Calculated results with some random noise added

Formula & Space group & System & Theory & Remark & Result \\
\hline
α-Al2O3 & R-3c & complex of substitutional carbon on the oxygen sublattice and a Ge_Al substitution & approximate HSE06 & C_O–Ge_Al(+3) has rearranged away from the named sites & binding energy (attraction positive) for C_O(+2) + Ge_Al(+1) → C_O–Ge_Al(+3) 0.26 eV \\
baddeleyite-type HfO2 & - & W_Hf-H_i complex & approximate HSE06 & - & position of the 0/-1 level above the VBM 5.12 eV \\
3C-SiC & - & vacant C site next to an empty C lattice site & approximate HSE06 & - & ε(+1/0) referenced to the valence band edge 2.1 eV \\
HfZrO4 & Pc & Mg on Hf's site next to interstitial H, an ordered alloy & approximate HSE06 & the host may rearrange around Mg_Hf–H_i(+1) & thermodynamic charge transition level (+1/-1) from the valence band 0.84 eV \\